Estimated by a model fitted to DFT

PdCoO2(0001) [R-3m]/ZrIr3(100) [Pm-3m] junction
functional: ML-r2SCAN+rVV10
work of separation: 5.43 J m⁻²

NbRh3(100) [Pm-3m]/YH2(111) [Fm-3m] junction
functional: ML-r2SCAN+rVV10
work of separation: 2.91 J m⁻²

SnO(001) with an Au(111) overlayer
functional: ML-r2SCAN+rVV10
remark: this method failed a lab check: a work of adhesion's change between two substrates
work of separation: 1.07 J m⁻²

Co2Al9(101) [P21/c]/ZnGeN2(100) [Pna21] junction
functional: ML-r2SCAN+rVV10
remark: this method failed a lab check: work of separation
work of separation: 2.71 J m⁻²

LiCoO2(0001) [R-3m]/AlF3(10-14) [R-3c] junction
functional: ML-r2SCAN+rVV10
work of separation: 0.93 J m⁻²

Pnma TiSi(110) on I222 Ag2BaSnSe4(001)
functional: ML-r2SCAN+rVV10
remark: this method failed a lab check: work of separation
work of separation: 1.17 J m⁻²

Ga(001) [Cmce]/SrZnF4(001) [I41/a] junction
functional: ML-r2SCAN+rVV10
remark: this method failed a lab check: work of separation
work of separation: 0.4 J m⁻²

TiO2-terminated SrTiO3(001) with a Pb(111) overlayer
functional: ML-r2SCAN+rVV10
remark: this method failed a lab check: a work of adhesion's change between two substrates
work of separation: 0.56 J m⁻²

Fm-3m Ag(100) on I4/mmm MoSi2(001)
functional: ML-r2SCAN+rVV10
work of separation: 2.19 J m⁻²

AlInN2(100) [Pmc21] [wurtzite (11-20)]/ZnGa2Se4(100) [I-4] junction
functional: ML-r2SCAN+rVV10
work of separation: 0.47 J m⁻²

Pm-3m FeNi3(110) on Pnma Sb2Se3(100)
functional: ML-r2SCAN+rVV10
remark: this method failed a lab check: work of separation
work of separation: 2.21 J m⁻²

Ga2Te5(100) [I4/m]/TlBiS2(0001) [R-3m] junction
functional: ML-r2SCAN+rVV10
work of separation: 0.24 J m⁻²